Compound & Functional & Remark & Formation energy E_f [eV/atom] \\
\hline
a-Al0.59Hf0.16Sc0.16Lu0.09Ox & ML-r2SCAN+rVV10 & a learned potential made the glass & -3.5 \\